Output of a DFT surrogate for known or invented materials (not calculations)

When the junction between AlGaSb (Al content 12.5%) and AlGaSb (Al content 68.75%) (substrate: GaSb(110)) is calculated with ML-HSE06 with spin–orbit coupling (remark: this method failed a lab check), the VBO (Al0.125Ga0.875Sb − Al0.6875Ga0.3125Sb) is 0.2 eV.